Machine-learning estimates, not calculations

- monoclinic HfO₂, selenium–tungsten complex (Se_{O}–W_{Hf}): surrogate HSE06 pairing energy (energy cost of separating the pair) for (Se_{O}-W_{Hf}) (q = -1) formed from Se_{O} (q = 0) + W_{Hf} (q = -1) 1.03 eV
- α-Al₂O₃ (#167), cadmium–oxygen complex (Cd_{Al}–Oᵢ): surrogate HSE06 pairing energy (energy cost of separating the pair) for EF at the VBM 0.27 eV
- cubic BAs (F-43m), F on As's site next to F on As's site: ML-estimated HSE06 pairing energy (energy cost of separating the pair) for (F_{As}-F_{As}) (q = 0) formed from F_{As} (q = 0) + F_{As} (q = 0) 1.67 eV
- C (#227), aluminum–copper complex (Al_{C}–Cuᵢ): estimated HSE06 pairing energy (energy cost of separating the pair) for (Al_{C}-Cuᵢ) (q = 0) formed from Al_{C} (q = -1) + Cuᵢ (q = +1) 1.73 eV
- 4H-SiC (P63mc), B on Si's site next to interstitial vanadium (V, which isn't a vacancy): ML-estimated HSE06 pairing energy (energy cost of separating the pair) for (B_{Si}-vanadiumᵢ) (q = +1) formed from B_{Si} (q = -1) + vanadiumᵢ (q = +2) 2.36 eV
- baddeleyite (ZrO₂), germanium–silicon complex (Ge_{Zr}–Si_{Zr}): ML-HSE06 pairing energy (energy cost of separating the pair) for (Ge_{Zr}-Si_{Zr}) (q = -3) formed from Ge_{Zr} (q = -2) + Si_{Zr} (q = -1) 0.13 eV
- ordered Hf₀.₅Zr₀.₅O₂ (#7), titanium–yttrium complex (Ti_{Zr}–Y_{Hf}), ordered alloy phase: ML-estimated HSE06 pairing energy (energy cost of separating the pair) for (Ti_{Zr}-Y_{Hf}) (q = -2) formed from Ti_{Zr} (q = -1) + Y_{Hf} (q = -1) -0.08 eV
- α-quartz SiO₂, silver–oxygen complex (Ag_{Si}–Oᵢ): surrogate HSE06 pairing energy (energy cost of separating the pair) for EF at the CBM -2.51 eV
- InGaZnO₄ (#10), hafnium–antimony complex (Hf_{Zn}–Sb_{In}), ordered alloy phase: ML-estimated HSE06 pairing energy (energy cost of separating the pair) for (Hf_{Zn}-Sb_{In}) (q = +3) formed from Hf_{Zn} (q = +2) + Sb_{In} (q = +2) + e⁻ -0.85 eV
- ZnO, copper–tantalum complex (Cu_{Zn}–Ta_{Zn}): ML-estimated HSE06 pairing energy (energy cost of separating the pair) for EF at the CBM 0.63 eV
- HfSiO₄ (#141), lanthanum–phosphorus complex (La_{Hf}–P_{O}): ML-estimated HSE06 pairing energy (energy cost of separating the pair) for (La_{Hf}-P_{O}) (q = -1) formed from La_{Hf} (q = -1) + P_{O} (q = 0) 0.16 eV
- wurtzite AlN (P63mc), As on N's site next to interstitial Li: estimated HSE06 pairing energy (energy cost of separating the pair) for (As_{N}-Liᵢ) (q = +4) formed from As_{N} (q = +3) + Liᵢ (q = +1) -0.9 eV
- GaAs, chlorine–silicon complex (Cl_{As}–Si_{Ga}): estimated HSE06 pairing energy (energy cost of separating the pair) for (Cl_{As}-Si_{Ga}) (q = +3) formed from Cl_{As} (q = +2) + Si_{Ga} (q = +1) -0.8 eV
- ZrSiO₄ (#141), arsenic–indium complex (As_{Si}–In_{Zr}): estimated HSE06 pairing energy (energy cost of separating the pair) for (As_{Si}-In_{Zr}) (q = +1) formed from As_{Si} (q = +1) + In_{Zr} (q = 0) 0.11 eV
- tetragonal SrTiO3 (I4/mcm), As on Ti's site next to Si on Sr's site: ML-predicted HSE06 pairing energy (energy cost of separating the pair) for (As_{Ti}-Si_{Sr}) (q = +1) formed from As_{Ti} (q = -1) + Si_{Sr} (q = +2) 0.48 eV
- InP, copper–beryllium complex (Cu_{In}–Beᵢ): estimated HSE06 pairing energy (energy cost of separating the pair) for neutral defects 4 eV
- rutile SnO2 (P42/mnm), Ca on Sn's site next to Ta on Sn's site: ML-estimated HSE06 pairing energy (energy cost of separating the pair) for (Ca_{Sn}-Ta_{Sn}) (q = 0) formed from Ca_{Sn} (q = -1) + Ta_{Sn} (q = +1) 0.99 eV
- GaN, manganese–sulfur complex (Mn_{Ga}–S_{N}): estimated HSE06 pairing energy (energy cost of separating the pair) for (Mn_{Ga}-S_{N}) (q = +2) formed from Mn_{Ga} (q = +1) + S_{N} (q = +1) -0.12 eV
- Si₂N₂O (#36), oxygen–cobalt complex (O_{N}–Coᵢ): estimated HSE06 pairing energy (energy cost of separating the pair) for (O_{N}-Coᵢ) (q = -2) formed from O_{N} (q = -1) + Coᵢ (q = -1) 1.82 eV
- rhombohedral LaAlO3 (R-3c), Mg on La's site next to interstitial vanadium (V, which isn't a vacancy): ML-predicted HSE06 pairing energy (energy cost of separating the pair) for (Mg_{La}-vanadiumᵢ) (q = 0) formed from Mg_{La} (q = -1) + vanadiumᵢ (q = +1) 1.19 eV
- diamond cubic Si (Fd-3m), Pd on Si's site next to Sn on Si's site: ML-HSE06 pairing energy (energy cost of separating the pair) for (Pd_{Si}-Sn_{Si}) (q = +1) formed from Pd_{Si} (q = +1) + Sn_{Si} (q = 0) 0.24 eV
- β-Si₃N₄ (#176), indium–vacancy complex (In_{Si}–Va_{N}): surrogate HSE06 pairing energy (energy cost of separating the pair) for (In_{Si}-Va_{N}) (q = -2) formed from In_{Si} (q = -1) + Va_{N} (q = -1) 0.87 eV
- alpha-SnO, germanium–vacancy complex (Ge_{Sn}–Va_{Sn}): ML-predicted HSE06 pairing energy (energy cost of separating the pair) for (Ge_{Sn}-Va_{Sn}) (q = 0) formed from Ge_{Sn} (q = 0) + Va_{Sn} (q = -2) + 2 h⁺ 0.32 eV
- ceria (CeO₂) (#225), arsenic–hydrogen complex (As_{Ce}–Hᵢ): ML-predicted HSE06 pairing energy (energy cost of separating the pair) for (As_{Ce}-Hᵢ) (q = -2) formed from As_{Ce} (q = -3) + Hᵢ (q = +1) 1.48 eV